Task: estimate the ML-r²SCAN result for a neutral N vacancy defect in La2N (P4/mmm, #123) (N-rich).
Answer: defect formation energy 3.60 eV

Q: What does ML-r²SCAN give for a neutral Ba vacancy defect in Ba3Cu4HgLa4S12 (P-1, #2) (Ba-rich)?
A: The defect formation energy is 6.27 eV.

Task: estimate the ML-r²SCAN result for a neutral La vacancy defect in Ge4La5 (Cmce, #64) (La-rich).
Answer: defect formation energy 2.45 eV

Task: estimate the ML-r²SCAN result for a neutral P vacancy in RbAcP4O12 (C2/c) (P-rich).
Answer: defect formation energy 10.80 eV

Task: estimate the ML-r²SCAN result for a neutral Se vacancy in Na3Y2Sc2Se (P3m1) (Se-rich).
Answer: defect formation energy 4.24 eV

Task: estimate the ML-r²SCAN result for a neutral O vacancy defect in CuMo2O8Ta (C2/c, #15) (O-rich).
Answer: defect formation energy 4.47 eV

Q: What does ML-r2SCAN+rVV10 give for a neutral S vacancy in BiZrS2 (C2/c) (S-rich)?
A: The defect formation energy is 3.20 eV.

Task: estimate the ML-r²SCAN result for a neutral N vacancy defect in GeN2Ta4 (Cmcm, #63) (N-rich).
Answer: defect formation energy 2.00 eV

Task: estimate the ML-r²SCAN result for a neutral Li vacancy defect in LiNaSn2Te3 (P63mc, #186) (Li-rich).
Answer: defect formation energy 1.75 eV

Q: What does ML-r²SCAN give for a neutral Cr vacancy defect in Cr6In11Pr5 (Cmmm, #65) (Cr-rich)?
A: The defect formation energy is 0.38 eV.

Q: What does ML-r²SCAN give for a neutral Na vacancy defect in CuNaS3Th (Cmcm, #63) (Na-rich)?
A: The defect formation energy is 3.16 eV.

Task: estimate the ML-r2SCAN+rVV10 result for a neutral Mg vacancy defect in Ga2MgTe4 (I-4, #82) (Mg-rich).
Answer: defect formation energy 3.52 eV

Task: estimate the ML-r²SCAN result for a neutral Pd vacancy in La3Pd4Ge4 (Immm) (Pd-rich).
Answer: defect formation energy 1.58 eV

Task: estimate the ML-r²SCAN result for a neutral O vacancy defect in Ge3MnO8 (Immm, #71) (O-rich).
Answer: defect formation energy 3.34 eV

Q: What does ML-r²SCAN give for a neutral Sr vacancy defect in Ag3CaSr2 (P-3m1, #164) (Sr-rich)?
A: The defect formation energy is 1.63 eV.

Task: estimate the ML-r²SCAN result for a neutral N vacancy in Ti3ZnN (Pm-3m) (N-rich).
Answer: defect formation energy 4.74 eV

Task: estimate the ML-r²SCAN result for a neutral Se vacancy defect in Al2Se6Zn3 (R3, #146) (Se-rich).
Answer: defect formation energy 3.10 eV

Q: What does ML-r²SCAN give for a neutral N vacancy in Mn2Fe7CuCN2 (P4/mmm) (N-rich)?
A: The defect formation energy is 0.90 eV.

Q: What does ML-r²SCAN give for a neutral Zn vacancy defect in Pt8Y3Zn (R3m, #160) (Zn-rich)?
A: The defect formation energy is 1.07 eV.

Task: estimate the ML-r²SCAN result for a neutral Zn vacancy defect in La4PZn5 (Pmmn, #59) (Zn-rich).
Answer: defect formation energy 0.97 eV

Q: What does ML-r²SCAN give for a neutral Nd vacancy defect in NdS12SmTm6 (P1, #1) (Nd-rich)?
A: The defect formation energy is 8.85 eV.

Task: estimate the ML-r²SCAN result for a neutral Ge vacancy in MgCu5GeBiSe7 (P1) (Ge-rich).
Answer: defect formation energy 1.97 eV

Task: estimate the ML-r²SCAN result for a neutral S vacancy defect in RhRuS4 (P21/c, #14) (S-rich).
Answer: defect formation energy 1.99 eV

Q: What does ML-r²SCAN give for a neutral O vacancy in SrCoOS (P63mc) (O-rich)?
A: The defect formation energy is 4.82 eV.